Learned estimates of DFT results for known or invented materials:

We ran ML-r²SCAN with HSE06 band edges on In on Cd's site in CdGa4As4S in R3m (remark: further charges may be stable) and found that its E_c − ε(+/0) is 0.00 eV. We ran ML-r2SCAN meta-GGA on Zr3Ru4In in No. 166 and found that its R at the reflectance dip is 47.6 %. We ran ML-r2SCAN meta-GGA on SrCaU2O8 in No. 166 (at 300 K) and found that its percent of lattice heat conduction due to interband phonon tunneling is 6.8. When Ta7H10Al3FNO12P3 in P-1 is calculated with ML-r²SCAN+rVV10, the single-crystal elastic constant C44 is 30.5 GPa.